Learned estimates of DFT results for real and hypothetical materials (not calculations)

ML-r2SCAN meta-GGA predicts that a Gd contact to AlGaN$_2$(000-1) has an interface energy of -2.03 J/m².
ML-r2SCAN meta-GGA predicts that a Ni$_2$In contact to c-BN(110) has an interface energy of 3.32 J/m².
ML-r2SCAN meta-GGA predicts that a WRh$_3$ contact to GaAs(110) has an interface energy of 0.73 J/m².
ML-r2SCAN meta-GGA gives a TiRe contact to β-Ga$_2$O$_3$(001) an interface energy of -0.92 J/m².
ML-r2SCAN meta-GGA predicts that a V contact to 3C-SiC(001) has an interface energy of 1.16 J/m².
ML-r2SCAN meta-GGA gives a Sc$_2$Pt contact to GaP(001) an interface energy of -0.45 J/m².
ML-r2SCAN meta-GGA gives a CoSi contact to CdTe(001) an interface energy of 1.80 J/m².
ML-r2SCAN meta-GGA predicts that a Sc$_3$Si$_5$ contact to BAs(001) has an interface energy of 0.41 J/m².
ML-r2SCAN meta-GGA gives a LaOs$_2$ contact to SiGe(001) an interface energy of -0.87 J/m².
ML-r2SCAN meta-GGA gives a Sc contact to GaN(0001) an interface energy of -5.31 J/m².
ML-r2SCAN meta-GGA gives Ta3Sn on Ge(111) an interface energy of 0.68 J/m².
ML-r2SCAN meta-GGA gives a Rh$_2$Sn contact to GaP(001) an interface energy of 0.51 J/m².
ML-r2SCAN meta-GGA predicts that a La$_4$Rh$_3$ contact to α-Ga$_2$O$_3$(0001) has an interface energy of -3.42 J/m².
ML-r2SCAN meta-GGA predicts that a RhSn$_2$ contact to Ge(111) has an interface energy of 0.64 J/m².
ML-r2SCAN meta-GGA predicts that YS on ZnTe(001) has an interface energy of -0.24 J/m².
ML-r2SCAN meta-GGA gives a PdCoO$_2$ contact to ZnS(001) an interface energy of -0.93 J/m².
ML-r2SCAN meta-GGA gives a Pt$_3$In contact to Si(001), with segregated Zn an interface energy of -0.89 J/m².
ML-r2SCAN meta-GGA predicts that a Ti$_2$Ga contact to AlN(0001) has an interface energy of 1.79 J/m².
ML-r2SCAN meta-GGA gives a ScSn$_2$ contact to 3C-SiC(001) an interface energy of 1.67 J/m².
ML-r2SCAN meta-GGA gives a Ti$_3$Sb contact to InGaP$_2$(110) an interface energy of -0.48 J/m².
ML-r2SCAN meta-GGA predicts that a NbAu$_2$ contact to Ga$_2$AsP(001) has an interface energy of 1.10 J/m².
ML-r2SCAN meta-GGA predicts that an YIr$_2$ contact to CdS(000-1) has an interface energy of -0.43 J/m².
ML-r2SCAN meta-GGA predicts that a Ta$_2$Si contact to β-Ga$_2$O$_3$(100) has an interface energy of 0.40 J/m².
ML-r2SCAN meta-GGA predicts that a TiRh$_3$ contact to CdS(10-10) has an interface energy of 0.50 J/m².
ML-r2SCAN meta-GGA predicts that a PtGe$_2$ contact to GaP(001) has an interface energy of 0.82 J/m².
ML-r2SCAN meta-GGA gives a ZrIr$_2$ contact to ZnSe(001) an interface energy of 0.69 J/m².
ML-r2SCAN meta-GGA predicts that a LaPt$_2$ contact to ZnO(10-10) has an interface energy of -1.17 J/m².
ML-r2SCAN meta-GGA predicts that a Pd$_3$P contact to AlN(000-1) has an interface energy of 1.92 J/m².
ML-r2SCAN meta-GGA gives a Mo$_8$P$_5$ contact to AlN(0001) an interface energy of 2.31 J/m².
ML-r2SCAN meta-GGA predicts that YRh2 on CdSe(10-10) has an interface energy of -0.15 J/m².
ML-r2SCAN meta-GGA gives a Pt contact to c-BN(001) an interface energy of 3.87 J/m².
ML-r2SCAN meta-GGA predicts that a CuSe$_2$ contact to O-terminated diamond(110) has an interface energy of 2.24 J/m².